Estimates for ideal, clean interfaces

We ran ML-r²SCAN+rVV10 on bcc Li(110) on a tetragonal BaTiO$_3$(100) substrate (remark: this method failed a lab check: work of separation) and found that its work of separation is 1.9 J/m².
We ran ML-r²SCAN+rVV10 on Pm-3m Ti3AlN(100) on Pm-3m BaMoO3(100) and found that its work of separation is 4.65 J/m².
We ran ML-r²SCAN+rVV10 on Fm-3m Co2FeSi(110) on Pm-3m YPd3(111) and found that its work of separation is 3.38 J/m².
When L12 NbIr$_3$(111) on a tetragonal YSi$_2$(001) substrate is calculated with ML-r²SCAN+rVV10, the work of separation is 4 J/m².
We ran ML-r²SCAN+rVV10 on Fm-3m Co(111) on P-31m Ta2N(0001) and found that its work of separation is 5.57 J/m².
We ran ML-r²SCAN+rVV10 on ferroelectric orthorhombic ZrO$_2$(100) on a fergusonite GdNbO$_4$(110) substrate and found that its work of separation is 1.28 J/m².
We ran ML-r²SCAN+rVV10 on monoclinic Ni$_5$Ge$_3$(100) on a hexagonal SrPd$_5$(0001) substrate and found that its work of separation is 3.4 J/m².
When L10 NbIr(110) on a cubic Ge(100) substrate is calculated with ML-r²SCAN+rVV10 (remark: this method failed a lab check: work of separation), the work of separation is 4.19 J/m².
When fcc Pd(111) on an orthorhombic Te$_2$SO$_7$(110) substrate is calculated with ML-r²SCAN+rVV10 (remark: this method failed a lab check: work of separation), the work of separation is 0.96 J/m².
When Pd(111)/γ-LiAlO2-type LiAlO$_2$(100) is calculated with ML-r²SCAN+rVV10 (remark: this method failed a lab check: a work of adhesion's change between two substrates), the work of separation is 0.73 J/m².
When hexagonal Cd(0001) on a hexagonal Ti(10-11) substrate is calculated with ML-r²SCAN+rVV10, the work of separation is 2.74 J/m².
When cubic TaN(100) on an orthorhombic ZrGe$_2$(010) substrate is calculated with ML-r²SCAN+rVV10, the work of separation is 2.73 J/m².
When enargite-type Cu$_3$PSe$_4$(010) on a scheelite CaWO$_4$(101) substrate is calculated with ML-r²SCAN+rVV10, the work of separation is 0.45 J/m².
We ran ML-r²SCAN+rVV10 on cubic AuZn(110) on a rhombohedral ZnPtF$_6$(01-12) substrate (remark: this method failed a lab check: work of separation) and found that its work of separation is 0.87 J/m².
When cubic LaRh$_2$(110) on a fcc Al(100) substrate is calculated with ML-r²SCAN+rVV10, the work of separation is 3.55 J/m².
We ran ML-r²SCAN+rVV10 on Pnma HfSi(001) on Fm-3m Co2MnSi(111) and found that its work of separation is 4.54 J/m².
We ran ML-r²SCAN+rVV10 on orthorhombic Ta$_5$B$_6$(010) on a cubic ScAuSn(100) substrate (remark: this method failed a lab check: work of separation) and found that its work of separation is 3.04 J/m².
We ran ML-r²SCAN+rVV10 on Fd-3m Pd13Te3(111) on F-43m BN(111)A (remark: this method failed a lab check: work of separation) and found that its work of separation is 2.06 J/m².
We ran ML-r²SCAN+rVV10 on rhombohedral RbTbSe$_2$(0001) on a cubic GeTe(111) substrate and found that its work of separation is 0.54 J/m².
When Pm-3m CoAl(110) on C2/m TiO(201) is calculated with ML-r²SCAN+rVV10, the work of separation is 2.74 J/m².
We ran ML-r²SCAN+rVV10 on cubic ZrB$_{12}$(110) on a rhombohedral RbSmS$_2$(10-14) substrate (remark: this method failed a lab check: work of separation) and found that its work of separation is 1.34 J/m².
We ran ML-r²SCAN+rVV10 on cubic RbI(100) on a c-BN(100) substrate and found that its work of separation is 0.33 J/m².
When cubic V$_3$Sb(100) on a tetragonal Pd$_4$S(001) substrate is calculated with ML-r²SCAN+rVV10, the work of separation is 4.26 J/m².
We ran ML-r²SCAN+rVV10 on zircon-type HfSiO$_4$(100) on a trigonal BaZnO$_2$(10-10) substrate and found that its work of separation is 1.8 J/m².
When trigonal Ti$_6$O(10-10) on a tetragonal Co$_2$B(101) substrate is calculated with ML-r²SCAN+rVV10, the work of separation is 4.89 J/m².
We ran ML-r²SCAN+rVV10 on tetragonal Zr$_2$Si(211) on a TaN(10-11) (P-62m) substrate and found that its work of separation is 3.9 J/m².
When hexagonal Zn(0001) on a fluorite CaF$_2$(111) substrate is calculated with ML-r²SCAN+rVV10 (remark: this method failed a lab check: work of separation), the work of separation is 0.43 J/m².
When orthorhombic BiTi$_8$O$_7$(010) on an orthorhombic Sb$_2$Se$_3$(100) substrate is calculated with ML-r²SCAN+rVV10 (remark: this method failed a lab check: work of separation), the work of separation is 0.63 J/m².
When L10 MnPt(001) on a rock-salt LiF(100) substrate is calculated with ML-r²SCAN+rVV10 (remark: this method failed a lab check: work of separation), the work of separation is 0.75 J/m².
When Fm-3m LaSb(100) on I4/m Ta4N5(001) is calculated with ML-r²SCAN+rVV10, the work of separation is 1.69 J/m².
We ran ML-r²SCAN+rVV10 on P63/mmc CaIn2P2(0001) on P-3m1 Pd3P2S8(0001) and found that its work of separation is 0.56 J/m².
When tetragonal SrWO$_4$(112) on a rhombohedral NaYS$_2$(0001) substrate is calculated with ML-r²SCAN+rVV10, the work of separation is 0.46 J/m².